Q: What does ML-r²SCAN+rVV10 give for amorphous Si56Al35Ni9 oxide (remark: a learned potential made the glass)?
A: The mass density is 2.61 g/cm3.

Task: estimate the ML-r²SCAN+rVV10 result for amorphous Ge50Ta29S21 (remark: a learned potential made the glass).
Answer: mass density 8.21 g/cm3

Task: estimate the ML-r²SCAN+rVV10 result for amorphous Ga26Sb10Se41Te23 (remark: a learned potential made the glass).
Answer: mass density 5.09 g/cm3

Task: estimate the ML-r²SCAN+rVV10 result for amorphous (P2O5)0.219(ZnO)0.388(ZrO2)0.362(In2O3)0.031 (remark: a learned potential made the glass).
Answer: mass density 4.32 g/cm3

Q: What does ML-r2SCAN meta-GGA give for Nb40Fe39Al2B19 glass (at.%) (remark: a learned potential made the glass)?
A: The mass density is 7.69 g/cm3.

Task: estimate the ML-r²SCAN+rVV10 result for amorphous Ti0.77Sc0.23O0.754N0.754 (remark: a learned potential made the glass).
Answer: mass density 4.12 g/cm3

Q: What does ML-r²SCAN+rVV10 give for amorphous (HfO2)0.54(GeO2)0.24(SiO2)0.22 (remark: a learned potential made the glass)?
A: The mass density is 6.41 g/cm3.

Task: estimate the ML-r²SCAN+rVV10 result for amorphous (Ta2O5)0.62(B2O3)0.26(P2O5)0.12 (remark: a learned potential made the glass).
Answer: mass density 5.72 g/cm3

Task: estimate the ML-r²SCAN+rVV10 result for amorphous (SrO)0.62(TiO2)0.38 (remark: a learned potential made the glass).
Answer: mass density 4.21 g/cm3

Q: What does ML-r²SCAN+rVV10 give for amorphous (HfO2)0.458(ZrO2)0.337(Al2O3)0.108(Ta2O5)0.096 (remark: a learned potential made the glass)?
A: The mass density is 7.23 g/cm3.

Task: estimate the ML-r2SCAN meta-GGA result for Co57Na5B38 glass (at.%) (remark: a learned potential made the glass).
Answer: mass density 7.08 g/cm3

Task: estimate the ML-r2SCAN meta-GGA result for Fe80Nb20 glass (at.%) (remark: a learned potential made the glass).
Answer: mass density 7.99 g/cm3

Task: estimate the ML-r²SCAN+rVV10 result for amorphous La65Hf35 oxide (remark: a learned potential made the glass).
Answer: mass density 7.26 g/cm3

Task: estimate the ML-r²SCAN+rVV10 result for amorphous Si0.69Zn0.31O1.229N0.307 (remark: a learned potential made the glass).
Answer: mass density 3.14 g/cm3

Q: What does ML-r2SCAN meta-GGA give for amorphous Hf10Si12B10P68 (at.%) (remark: a learned potential made the glass)?
A: The mass density is 4.38 g/cm3.

Task: estimate the ML-r²SCAN+rVV10 result for amorphous Ge14As46Te40 (at.%) (remark: a learned potential made the glass).
Answer: mass density 5.17 g/cm3